glassy La0.47Si0.34Ta0.19O1.86; ML-r2SCAN (remark: a learned potential made the glass); formation energy E_f -3.3 eV per atom
amorphous Al64Sb36 oxynitride with 19% N; ML-r2SCAN (remark: a learned potential made the glass); formation energy E_f -2.2 eV per atom